amorphous Si49Sn36Sc15 oxide
functional: ML-HSE06
remark: a learned potential made the glass
estimated electronic gap counting tail states: 4.64 eV

Si<sub>3</sub>As<sub>48</sub>Te<sub>41</sub>Se<sub>8</sub> glass
functional: ML-HSE06
remark: a learned potential made the glass
estimated bandgap without tail states: 1.49 eV

(SiO<sub>2</sub>)<sub>0.75</sub>(La<sub>2</sub>O<sub>3</sub>)<sub>0.212</sub>(Ta<sub>2</sub>O<sub>5</sub>)<sub>0.037</sub> glass
functional: ML-HSE06
remark: a learned potential made the glass
estimated electronic gap counting tail states: 5.67 eV

In<sub>12</sub>As<sub>20</sub>Se<sub>68</sub> glass
functional: ML-HSE06
remark: a learned potential made the glass
estimated bandgap without tail states: 1.96 eV